Thanks — so Ir$_{0.22}$Os$_{0.78}$ has an ML-estimated Debye temperature θ_D of 465 K, right?
Thanks — so Al2B has an ML-estimated Debye temperature θ_D of 471 K, right?
Thanks — so Mn2.15Pt0.06Ir4.94B2 has an ML-estimated Debye temperature θ_D of 290 K, right?
Thanks — so BaPNi has an ML-estimated Debye temperature θ_D of 274 K, right?
Thanks — so DySnMn4 has an ML-estimated Debye temperature θ_D of 279 K, right?
Thanks — so O$_3$Ag has an ML-estimated Debye temperature θ_D of 224 K, right?
Thanks — so DySb$_2$Se$_3$ has an ML-estimated Debye temperature θ_D of 190 K, right?
Thanks — so Ba$_5$AgPb$_3$ has an ML-estimated Debye temperature θ_D of 169 K, right?